Estimated by a model fitted to DFT

Calculations on hexagonal Ru(0001)/hexagonal Co(0001) with ML-estimated r2SCAN+rVV10 yield a work of separation of 4.68 J/m². With ML-estimated r2SCAN+rVV10, we obtain for P6322 Ni3N(10-11) on P4/mbm Mo3B2(201) a work of separation of 4.64 J/m². Calculations on cubic NiAl(110)/tetragonal SrNb₄O₆(001) with ML-estimated r2SCAN+rVV10 yield a work of separation of 1.53 J/m². With ML-estimated r2SCAN+rVV10, we obtain for monoclinic Pt₃Si(101̄)/hexagonal CrSi₂(101̄0) (remark: this method failed a lab check: work of separation) a work of separation of 3.91 J/m². Calculations on tetragonal Hf₃Te₂(001)/rhombohedral PtTe(0001) with ML-estimated r2SCAN+rVV10 yield a work of separation of 0.38 J/m². Calculations on CrB-type TaB(111)/tetragonal Ta₂Ni(110) with ML-estimated r2SCAN+rVV10 yield a work of separation of 5.48 J/m². Calculations on P21/m Ta2Se3(10-1) on F-43m ZnTe(110) with ML-estimated r2SCAN+rVV10 (remark: this method failed a lab check: work of separation) yield a work of separation of 0.24 J/m². With ML-estimated r2SCAN+rVV10, we obtain for cubic Mo₃Si(110)/orthorhombic Al₂TiO₅(010) (remark: this method failed a lab check: work of separation) a work of separation of 1.83 J/m².